{"compound": "NiPd", "space_group": "P4/mmm", "system": "(101) surface plane", "method": "ML-RPBE", "DFT-RPBE adsorption energy E_ads of N [eV]": 0.29}
{"compound": "Sm2Cr2C3", "space_group": "C2/m", "system": "(001) surface plane", "method": "ML-RPBE", "DFT-RPBE adsorption energy E_ads of N [eV]": -0.77}
{"compound": "Cd3FeNiGe", "space_group": "Cmcm", "system": "(001) surface plane", "method": "ML-RPBE", "DFT-RPBE adsorption energy E_ads of H [eV]": -0.09}
{"compound": "LiCa2MgN2", "space_group": "R3m", "system": "(11-20) surface plane", "method": "ML-r2SCAN", "E_ads(O) from r2SCAN [eV]": -2.33}
{"compound": "ZrGa4C4", "space_group": "P-3m1", "system": "(0001) surface plane", "method": "an ML model of the study of adsorption in HSE06+D4 (starting from r²SCAN's structures)", "O* adsorption energy ΔE_ads (hybrid DFT, HSE06+D4) [eV]": 1.72}
{"compound": "MgWMoN4", "space_group": "P2/m", "system": "(001) surface plane", "method": "an ML model of the study of adsorption in HSE06 (starting from r²SCAN's structures)", "hybrid-DFT (HSE06) adsorption energy for *O [eV]": 0.69}
{"compound": "Li3BiN", "space_group": "Cmcm", "system": "(130) surface plane", "method": "ML-r2SCAN", "E_ads(H) from r2SCAN [eV]": -0.53}
{"compound": "Rh2GaAs3", "space_group": "Pc", "system": "(010) surface", "method": "ML-r2SCAN", "E_ads(H) from r2SCAN [eV]": -0.23}
{"compound": "TbNi2Si2", "space_group": "I4/mmm", "system": "(103) surface plane", "method": "ML-RPBE", "DFT-RPBE adsorption energy E_ads of S [eV]": -1.92}
{"compound": "Hf5Al2MoN7", "space_group": "R-3m", "system": "(10-14) surface plane", "method": "ML-RPBE", "DFT-RPBE H2O adsorption energy [eV]": -0.80}
{"compound": "Ru17Ni12", "space_group": "I-43m", "system": "(110) surface", "method": "ML-r2SCAN", "E_ads(O) from r2SCAN [eV]": -0.77}
{"compound": "NaLa2AlS5", "space_group": "Cmc2_1", "system": "(110) surface plane", "method": "ML-r2SCAN", "E_ads(S) from r2SCAN [eV]": -0.18}
{"compound": "Ag6ZnGa5", "space_group": "C2/m", "system": "(100) surface plane", "method": "ML-RPBE", "DFT-RPBE CH3 adsorption energy [eV]": 1.16}
{"compound": "Y4AuTe3", "space_group": "Pm-3m", "system": "(110) surface", "method": "ML-BEEF-vdW, on RPBE's structures", "E_ads(H) from BEEF-vdW [eV]": -0.44}
{"compound": "SrBiFeO4", "space_group": "P2_1/m", "system": "(11-1) surface plane", "method": "an ML model of the study of adsorption in HSE06 (starting from r²SCAN+rVV10's structures)", "hybrid-DFT (HSE06) adsorption energy for *H [eV]": -0.03}
{"compound": "Ho2IrGe", "space_group": "Pca21", "system": "(100) surface", "method": "an ML model of the study of adsorption in HSE06+D4 (starting from r²SCAN's structures)", "S* adsorption energy ΔE_ads (hybrid DFT, HSE06+D4) [eV]": -3.15}